According to ML-r2SCAN+rVV10 with HSE06 band edges, the hexagonal BeO(10-10)/rhombohedral La2GeI2(0001) heterojunction has a valence band step from La2GeI2 to BeO of -3.3 eV.
According to ML-r2SCAN+rVV10 with HSE06 band edges, Pnma BiCuS2(001) on P63/mmc MoSe2(0001) has a valence band step from MoSe2 to BiCuS2 of -0.6 eV.
According to ML-DFT (r2SCAN), non-crystalline 79.5SiO2·20.5Sc2O3 (remark: a learned potential made the glass) has an E_form of -3.1 eV/atom.
At the ML-r2SCAN+rVV10 level, monolayer MoSe2 on Zr(0001) shows an ideal work of separation (unrelaxed) of 2.2 J/m2.
According to ML-hybrid DFT (HSE06), C on S's site in SiS2 [I41/acd] (remark: further charges may be stable) has an acceptor level (1-/0) above Ev of 2.0 eV.
According to ML-hybrid DFT (HSE06), N_Se in tetragonal GeSe2 [I-42d, no. 122] (remark: further charges may be stable) has an acceptor level (1-/0) above Ev of 0.5 eV.
At the ML-r2SCAN+rVV10 with HSE06 band edges level, a film of tetragonal Ni3P(110) on cubic CaO(100) (remark: this method failed a lab check) shows a ΦBn of 2.5 eV.
According to ML-r2SCAN+rVV10, orthorhombic CuInAl4Se8 [Cccm, no. 66] (remark: without LO-TO splitting) has a top zone-centre optical mode of 427 cm⁻¹.
At the ML-r2SCAN with HSE06's shift level, non-crystalline Hf0.64Si0.29La0.07O0.786N0.786 (remark: a learned potential made the glass; this method failed a lab check) shows an estimated Eg (Tauc) of 3.6 eV.
According to ML-r2SCAN with HSE06 band edges, BeTe(001) covered by WP2 (remark: this method failed a lab check) has a ΦBn of 1.9 eV.
According to ML-r2SCAN+rVV10, TiAl(101) on In2O3(110) (bixbyite structure) (remark: this method failed a lab check) has an interfacial cleavage energy of 2.8 J/m2.
According to ML-r2SCAN+rVV10 with HSE06 band edges, Fd-3m LaRu2(111) on P-3m1 SrMg2N2(0001) (remark: this method failed a lab check) has a ΦBn of 1.2 eV.